Machine-learning estimates, not calculations

formula	theory	remark	result
Fm-3m NbN(100) on P63/mmc MoTe2(0001)	ML-predicted r2SCAN+rVV10	this method failed a lab check: work of separation	interface separation energy 0.86 J m-2
SrNbO3 (100) grown on TbAs (100)	ML-predicted r2SCAN+rVV10	-	interface separation energy 1.7 J m-2
Al (001)/Mo2C (101) (ζ-Fe2N structure) interface	ML-predicted r2SCAN+rVV10	this method has passed no lab check, and failed one on pairs that react	work of interfacial separation per unit area 3.74 J m-2
YbSi2 (11-20) grown on PtSi (011)	ML-predicted r2SCAN+rVV10	-	interface separation energy 1.89 J m-2
Cu(111) on LaInO3(001) (orthorhombic perovskite structure)	ML-predicted r2SCAN+rVV10	this method failed a lab check: a work of adhesion's change between two substrates	work of interfacial separation per unit area 1.34 J m-2
BaNiO3 (10-10) grown on Al5C3N (0001)	ML-predicted r2SCAN+rVV10	-	interface separation energy 0.83 J m-2
MoSe2 (0001) grown on VFeSb (110)	ML-predicted r2SCAN+rVV10	-	interface separation energy 0.75 J m-2
NdCd (111) grown on Ir2P (100)	ML-predicted r2SCAN+rVV10	-	interface separation energy 4.24 J m-2